Crystal; Space group; Case; Theory; Remark; Result
Ca5V3O12F; C2/c; O vacancy; ML-r²SCAN with HSE06 band edges; further charges may be stable; transition level above valence band (+1/0) 4.38 eV
La5Sc9Te6S3O9; P1; -; ML-r²SCAN+rVV10; -; estimated band gap 0.00 eV